# Output of a DFT surrogate for real and hypothetical materials

formula, space group, case, theory, result
tetragonal Ag₂CdSiS₄, "I4̄2m, no. 121", -, ML-r²SCAN, highest zone-centre LO frequency 531 cm-1
rhombohedral YRh₄Ga₃, "R3̄m, no. 166", -, ML-r²SCAN, magnetic moment 0.000 μB per atom
GeS2, P21/c, -, ML-r2SCAN+rVV10 shifted to the HSE06 gap, ideal PCE at 0.5 μm absorber thickness (direct transitions only) 0.7 %
orthorhombic BaSrZnSb₂, "Cmc2₁, no. 36", -, ML-r2SCAN+rVV10, highest zone-centre LO frequency 181 cm-1
Cd(AsF6)F, P21/c, -, ML-r2SCAN+rVV10, predicted lowest direct bandgap including spin-orbit interaction 4.49 eV
LaPd3Cu, Cmcm, -, ML-r²SCAN, width of the hyperbolic region 0.000 eV
BaCo2(TeO4)2, P-3, neutral O vacancy, ML-r2SCAN+U, change in net spin moment caused by a single vacancy -0.001 μB
Sc2ZrNi3Si3, P-6m2, -, ML-r²SCAN, universal anisotropic index 0.243
tetragonal VPt₆Zn, "P4/mmm, no. 123", -, ML-r²SCAN, energy gain of the FM state over the most stable alternative spin configuration -1 meV per magnetic atom
tetragonal RuCuGeAs, "P4/nmm, no. 129", -, ML-r²SCAN, universal anisotropic index 0.55
cubic Y₄PdAs₁₂, "Im3̄m, no. 229", -, ML-r²SCAN, mean atomic volume 21.0 Å³/atom
triclinic ordered ZrGe₀.₁₂₅Si₀.₈₇₅, "P1̄, no. 2", -, ML-r²SCAN, F_vib(600 K) -94 meV per atom